ML estimates for possibly hypothetical materials (not simulated directly):

crystal & space group & case & theory & result \\
\hline
cesium sodium tantalum telluride (Cs2NaTaTe4) & Pbcm & - & ML-DFT-r2SCAN & static dielectric constant κ 7.9 \\
Sr2SiGeBi2F16 & P-1 & (001) surface, from the bulk band edges & ML-DFT-HSE06 & ionisation energy 7.89 eV \\